monoclinic Rb2CaMgAsPSe8 (P21/m)
functional: ML-r2SCAN+rVV10
effective mass of electrons: 0.82 mₑ

double-layer GeTe2
functional: ML-r2SCAN+rVV10
remark: this method failed a lab check
separation work: 0.334 J/m²

(100) cubic YRuGa3 surface (Pm-3m)
functional: ML-RPBE
ΔE_CO* (RPBE): -1.69 eV

monoclinic Mn2Fe2As3Pt3Au10 (Pm)
functional: ML-DFT-r2SCAN
remark: without LO-TO splitting
highest-frequency Γ mode without LO–TO splitting: 231 1/cm

triclinic IP2BrO8 (P-1)
functional: ML-DFT-HSE06
predicted bandgap energy: 3.46 eV

Ru (Fm-3m), dilute Mg solute
functional: ML-DFT-r2SCAN
impurity solution energy relative to its pure element: 0.51 eV

Na2ZnSiO4 (Pmn21)
functional: ML-DFT-HSE06
E_form: -2.20 eV per atom

non-crystalline MgO–Al2O3–La2O3 (62.1 mol% MgO, 20 mol% Al2O3, 17.9 mol% La2O3)
functional: ML-DFT-r2SCAN
remark: a learned potential made the glass
low-frequency dielectric constant: 14.3

interface between crystalline CoTl and a-Al2O3
functional: ML-DFT-r2SCAN
remark: a learned potential made the glass
W_sep (unrelaxed): 0.33 J/m²

tetragonal La6In2Ni9Ge12Au8 (P-4m2)
functional: ML-DFT-r2SCAN
rigidity modulus: 40.5 GPa

TiRu3 (Pm-3m)
functional: ML-DFT-r2SCAN
electrical resistivity at 300 K: 19.6 uOhm cm

PbMg4GeO7 (P63mc), neutral O vacancy, O-rich
functional: ML-DFT-r2SCAN
E_form: 4.44 eV

MgCdZn2Te4 (Cm), at 300 K
functional: ML-r2SCAN+rVV10
isotopically pure lattice thermal conductivity: 5.6 W/mK

orthorhombic AsMgZn2 (Cmcm)
functional: ML-DFT-r2SCAN
predicted bandgap energy: 0.00 eV

orthorhombic In3C2F (Amm2)
functional: ML-DFT-r2SCAN
rigidity modulus: 32.7 GPa

interface of Ga0.625Al0.375N with In0.0625Al0.625Ga0.3125N, strained to GaN (0001)
functional: ML-HSE06 with spin–orbit coupling
remark: this method failed a lab check
valence band lineup (first layer measured from the second layer): 0.09 eV